Surrogate-model predictions

compound & method & remark & result \\
\hline
Ta(110) on BeAl2O4(101) (olivine structure) & surrogate r2SCAN+rVV10 & this method failed a lab check: a work of adhesion's change between two substrates & work of interfacial separation per unit area 2.2 J/m² \\
gold (001)/orthorhombic perovskite-type lanthanum indate (001) interface & surrogate r2SCAN+rVV10 & this method failed a lab check: a work of adhesion's change between two substrates & work of interfacial separation per unit area 1.2 J/m² \\
P63/mmc Mg(10-11) on Pnma Sr2Ge(001) & surrogate r2SCAN+rVV10 & this method failed a lab check: work of separation & interface separation energy 0.9 J/m² \\
cubic ScPtSb (110) covered by hexagonal boron nitride (0001) & surrogate r2SCAN+rVV10 & - & interface separation energy 0.4 J/m² \\